Estimated by a model fitted to DFT

monoclinic HfO2, C interstitial with the Mn-on-Hf substitution as its nearest neighbour; estimated HSE06 (remark: shallow levels aren't counted); energy of the +4/+3 transition above the valence band top: 0.27 eV